Crystal, Symmetry, System, Method, Remark, Result
O2Si2As3Sb, C2, La_{Si} center, "an ML model of the study of a defect (r²SCAN, against HSE06's band edges)", further charges may be stable, defect formation energy at mid-gap under the most favorable growth conditions 3.3 eV
Ta4Ga2N3, P63/mmc, -, ML-r²SCAN, -, heat of formation -0.8 eV atom⁻¹